{"formula": "Co2Mn6PtH9", "sg": "P-31m", "xc": "ML-DFT (r2SCAN)", "ρ(300 K) [micro-ohm cm]": 29.0}
{"formula": "Al4Ga", "sg": "I4/mmm", "xc": "ML-DFT (r2SCAN)", "ρ(300 K) [micro-ohm cm]": 4.57}
{"formula": "CTa3V3", "sg": "Fd-3m", "xc": "ML-DFT (r2SCAN)", "ρ(300 K) [micro-ohm cm]": 147}
{"formula": "Hf4K3Si4Sr", "sg": "P-3m1", "xc": "ML-DFT (r2SCAN)", "ρ(300 K) [micro-ohm cm]": 45.1}
{"formula": "Mg2BN", "sg": "R3m", "xc": "ML-DFT (PBEsol)", "ρ(300 K) [micro-ohm cm]": 13.4}
{"formula": "Be4C5Ti3", "sg": "R-3m", "xc": "ML-DFT (r2SCAN)", "ρ(300 K) [micro-ohm cm]": 14.0}
{"formula": "CoSiSm", "sg": "P4/nmm", "xc": "ML-DFT (r2SCAN)", "ρ(300 K) [micro-ohm cm]": 37.6}
{"formula": "Ce7Ir5La", "sg": "P3", "xc": "ML-DFT (r2SCAN)", "ρ(300 K) [micro-ohm cm]": 203}
{"formula": "CCoGe2Zr", "sg": "Cmcm", "xc": "ML-PBEsol + spin-orbit coupling", "ρ(300 K) [micro-ohm cm]": 33.8}
{"formula": "CrIr4Pt", "sg": "P-6m2", "xc": "ML-DFT (r2SCAN)", "ρ(300 K) [micro-ohm cm]": 14.2}
{"formula": "V4AsPN2", "sg": "P-6m2", "xc": "ML-DFT (r2SCAN)", "ρ(300 K) [micro-ohm cm]": 44.1}
{"formula": "Mg9ZrCu2Ni3Pt", "sg": "P6222", "xc": "ML-DFT (PBEsol)", "ρ(300 K) [micro-ohm cm]": 32.6}
{"formula": "B2NRh2Y", "sg": "P4/mmm", "xc": "ML-DFT (r2SCAN)", "ρ(300 K) [micro-ohm cm]": 21.1}
{"formula": "Li2MoTe3", "sg": "P-1", "xc": "ML-DFT (r2SCAN)", "ρ(300 K) [micro-ohm cm]": 154}
{"formula": "AgMo", "sg": "Cmmm", "xc": "ML-PBEsol + spin-orbit coupling", "ρ(300 K) [micro-ohm cm]": 10.8}
{"formula": "Ir3Te4", "sg": "Immm", "xc": "ML-DFT (r2SCAN)", "ρ(300 K) [micro-ohm cm]": 48}
{"formula": "BHfZr2", "sg": "P63/mmc", "xc": "ML-DFT (PBEsol)", "ρ(300 K) [micro-ohm cm]": 64}
{"formula": "Bi4Sn3Te", "sg": "Pm", "xc": "ML-DFT (PBEsol)", "ρ(300 K) [micro-ohm cm]": 51}
{"formula": "Ag2PdSr4", "sg": "P-6", "xc": "ML-DFT (r2SCAN)", "ρ(300 K) [micro-ohm cm]": 34.3}
{"formula": "La2S4Sc5Se2", "sg": "P4mm", "xc": "ML-DFT (PBEsol)", "ρ(300 K) [micro-ohm cm]": 44.0}
{"formula": "Y2Mn4Zn3C3", "sg": "C2/c", "xc": "ML-DFT (PBEsol)", "ρ(300 K) [micro-ohm cm]": 150}
{"formula": "Ga3NiO3", "sg": "P321", "xc": "ML-DFT (r2SCAN)", "ρ(300 K) [micro-ohm cm]": 27.2}
{"formula": "Ni2Ti13", "sg": "P-1", "xc": "ML-DFT (r2SCAN)", "ρ(300 K) [micro-ohm cm]": 184}
{"formula": "Ba2MoO6V", "sg": "Fm-3m", "xc": "ML-DFT (r2SCAN)", "ρ(300 K) [micro-ohm cm]": 31.9}